Task: estimate the ML-r²SCAN+rVV10 with HSE06 band edges result for the trigonal HfS2(0001)/monoclinic TaON(11-1) interface.
Answer: barrier height for holes going from HfS2 to TaON 0.22 eV

Task: estimate the ML-r²SCAN with HSE06's shift result for a-Al-La-O (cation ratio Al:La = 77:23) (remark: a learned potential made the glass; this method failed a lab check).
Answer: predicted Tauc gap 6.16 eV

Q: What does ML-r²SCAN+rVV10 give for monoclinic K3Tl2Br5 in C2/m?
A: The effective mass of holes is 2.49 m_e.

Q: What does ML-HSE give for hexagonal Zr3Fe6Co2BS11 in P63/mmc?
A: The predicted bandgap energy is 0.17 eV.

Task: estimate the ML-r²SCAN+rVV10 result for P63/mmc MoS2(0001) on R-3 CaPtF6(01-12) (remark: this method failed a lab check).
Answer: work of interfacial separation 0.22 J/m2

Task: estimate the ML-r²SCAN+rVV10 result for Ru(0001) on Ta-terminated Ta2AlC(0001) (remark: this method failed a lab check).
Answer: work of separation (WoS) 6.12 J/m2

Q: What does ML-r²SCAN+U, with HSE06's ε∞ give for rhombohedral beryllium titanate in R-3?
A: The static relative permittivity is 22.3.

Task: estimate the ML-r²SCAN+rVV10 result for Zn(0001) on HfGeO4(001) (remark: this method failed a lab check).
Answer: work of separation (WoS) 0.46 J/m2

Task: estimate the ML-r²SCAN result for Mo/Re site exchange in monoclinic Mo6Re in C2/m (charge: 0).
Answer: formation energy of a pair of neighbouring anti-site defects -0.07 eV

Q: What does ML-r²SCAN+rVV10 give for the (01-14) surface of Cs12BaSn5I12 in P3m1?
A: The surface energy σ is 0.20 J/m2.

Q: What does ML-r²SCAN give for AlGaSb2(001) contacted by LaGa2?
A: The interfacial energy is 0.17 J/m2.

Q: What does ML-r²SCAN give for orthorhombic CoTiS2 in Pnma?
A: The predicted bandgap energy is 0.00 eV.

Q: What does ML-r²SCAN give for tetragonal LiMg6Rh2 in P42/mnm?
A: The predicted bandgap energy is 0.00 eV.

Task: estimate the ML-HSE result for a N substitutional on O in monoclinic WO(P2O7) in C2/m (remark: further charges may be stable).
Answer: (+/0) level relative to the valence band maximum 0.59 eV

Task: estimate the ML-HSE result for LiMnAs in P4/nmm.
Answer: clamped-ion dielectric permittivity ε(∞) 8.5

Q: What does ML-r²SCAN give for monoclinic Ca3NiSn7 in Pm?
A: The intraband plasma frequency is 3.76 eV.